Formula; Symmetry; System; Theory; ΔE for site exchange of a nearby atom pair [eV]
La2Y2In17Pd2; Imm2; In and Pd on each other's sites, charge: 0; ML-r2SCAN; 0.76
Ti9S2; No. 55; S/Ti site exchange, charge: 0; ML-r2SCAN; 2.18
Y5Au2In4; No. 55; In/Au site exchange, charge: 0; ML-r2SCAN; 0.81
Zr2Ni2Ga; No. 71; Ga/Zr site exchange, charge: 0; ML-r2SCAN; 1.88
Mo2MnS2; No. 11; Mo/Mn site exchange, charge: 0; ML-r2SCAN; 1.56
FeSi4Ni8; C2/m; Fe and Si on each other's sites, charge: 0; ML-r2SCAN; 0.50
C14H20N2NaO2P; No. 9; N/O site exchange, charge: 0; ML-r2SCAN+rVV10; 1.09
Y3NbO7; Cmcm; Y and Nb on each other's sites, charge: 0; ML-r2SCAN; 1.24
Ba4CaIrW2O12; No. 11; Ba/Ir site exchange, charge: 0; ML-r2SCAN; 5.20
CaNb2O4; Pbcm; Ca and Nb on each other's sites, charge: 0; ML-r2SCAN; 6.80
Zr2ZnN; P63/mmc; Zr and Zn on each other's sites, charge: 0; ML-r2SCAN; 2.86
K3NdSb2O6; No. 147; Nd/K site exchange, charge: 0; ML-r2SCAN; 1.68
Ti2VBC2; No. 63; B/C site exchange, charge: 0; ML-r2SCAN; 0.14
La2AsTe; No. 123; La/Te site exchange, charge: 0; ML-r2SCAN+rVV10; 6.44
GaAl3Sb4; No. 215; Al/Ga site exchange, charge: 0; ML-r2SCAN; -0.06
NaLa5Se8; I-4; La and Na on each other's sites, charge: 0; ML-r2SCAN; 0.91
Cd9Yb2; No. 36; Cd/Yb site exchange, charge: 0; ML-r2SCAN; 1.01
GdCuAs2; No. 62; Cu/As site exchange, charge: 0; ML-r2SCAN; 2.52
Ti7Bi2; No. 189; Ti/Bi site exchange, charge: 0; ML-r2SCAN; 1.45
BiB3S6; No. 1; S/Bi site exchange, charge: 0; ML-r2SCAN+rVV10; 3.02
Nb3V3Si2; R32; Si and V on each other's sites, charge: 0; ML-r2SCAN; 0.63
ZrTi2Te6; P-31m; Ti and Zr on each other's sites, charge: 0; ML-r2SCAN+rVV10; 0.26
Ca3Nd6Cd2Pt12; R-3; Ca and Pt on each other's sites, charge: 0; ML-r2SCAN; 2.05
V3Os; No. 223; Os/V site exchange, charge: 0; ML-r2SCAN; 1.33